# Values estimated by a neural network for materials that may not exist

At the ML-r²SCAN+rVV10 level, BaRh2Sb in R-3m, No. 166 shows a formation energy per atom of -0.59 eV/atom.
According to ML-r²SCAN+rVV10 with HSE06 band edges, an Au-on-Sc antisite defect in Sc3Au3Bi4 in I-43d, No. 220 (remark: further charges may be stable) has a (0/-1) defect level above the top of the valence band of 0.03 eV.
According to ML-r²SCAN, InAsO4 in I4_1/amd, No. 141 has an estimated band gap of 2.68 eV.
At the ML-r²SCAN level, CaAg8Ru4 in C2/m, No. 12 shows a K_0 of 114 GPa.
According to ML-r²SCAN, a Ta2Si contact to BeTe (110) has a γ_int of 1.62 J m-2.
According to ML-r²SCAN+rVV10, (TiO2)0.577(B2O3)0.154(Nb2O5)0.128(ZrO2)0.141 glass (remark: a learned potential made the glass) has a volumetric mass density of 3.90 g/cm3.
According to ML-r²SCAN, the Al_Ni–Ni_Al double antisite in NiAl in Pnma, No. 62 (charge: 0) has an E_f (close antisite pair) of 2.14 eV.
At the ML-r²SCAN+D3 level, amorphous Ge16As60Se24 (remark: a learned potential made the glass) shows an estimated energy gap excluding band tails of 1.38 eV.
According to an ML model of a dielectric-dependent hybrid+SOC, the interface of BaTi0.25Hf0.75O3 with PbSnO3 on PbSnO3(001) (remark: this method failed a lab check) has a conduction band offset ΔE_c (positive if lower in BaHf0.75Ti0.25O3) of -0.73 eV.
At the ML-r²SCAN with hybrid band edges level, amorphous BaO on 4H-SiC (remark: a learned potential made the glass; this method failed a lab check) shows an electron injection barrier of -0.56 eV.
According to ML-r²SCAN with HSE06 band edges, a Nb5Sb4 contact to GaN (10-10) (remark: this method failed a lab check) has a barrier height Φ_Bn of 0.87 eV.
At the ML-r²SCAN+rVV10 level, Ba3Pt4Sb4 (100) in Immm, No. 71 shows an E_vac − E_F of 3.51 eV.
At the ML-r²SCAN level, SrY2PtO6 (010) in P2_1/c, No. 14 shows a γ_surf of 1.38 J m-2.
According to ML-r²SCAN+U, Sr3TaMn4PtO15 in R3c (at 300 K) has a κ_lat without phonon-isotope scattering of 3.8 W/m-K.
At the ML-r²SCAN, quasi-harmonic to first order level, ScErCo4 in F-43m, No. 216 shows an α_V/3 at 300 K (r2SCAN) of 14.1 ppm/°C.
At the ML-r²SCAN level, Sr2Nb2FeSi2As4Rh3 in Amm2 shows a G of 56 GPa.